Output of a DFT surrogate for known or invented materials (not simulated directly)

## monolayer GeSe on graphite
ML-r2SCAN+rVV10 results
unrelaxed work of adhesion: 0.37 J/m²

## monolayer SnS supported on Pd(100)
ML-r2SCAN+rVV10 results
unrelaxed work of adhesion: 2.48 J/m²

## monolayer WSSe (Se side down) supported on NbSe$_2$
ML-r2SCAN+rVV10 results
unrelaxed work of adhesion: 0.32 J/m²

## monolayer Sb$_2$Te$_3$ supported on Ni(100)
ML-r2SCAN+rVV10 results
unrelaxed work of adhesion: 2.68 J/m²